Estimates, from a fitted model

Columns: ML-estimated E_g [eV]; ML-estimated linear thermal expansivity [10⁻⁶/K]; ML-estimated Young modulus [GPa]; ML-estimated formation enthalpy [eV/atom]
Fm-3m Cs2LiLuCl5.97Br0.03 = 7.71, 35.4, 30.7, -2.48
Zn0.1Ca0.9Te = 2.98, 16.6, 58, -1.72
K2.76Rb0.24BiO3 = 3.11, 25.5, 34.4, -1.54
Li1.3Zn0.5Ga0.5Ge0.7N3 = 3.14, 9.7, 181, -0.44
P1 S1 Zn1 = 1.70, 9.3, 90, -0.61
Na2 Se6 Si2 Zn1 = 2.96, 16.7, 32.4, -0.88
I-4 Cu2.06Zn1.02Ge0.114Te0.456Si0.41Se4 = 1.36, 10.1, 64, -0.44
Ag3 As1 Rb3 Sb3 Se9 = 1.51, 25.0, 26.5, -0.51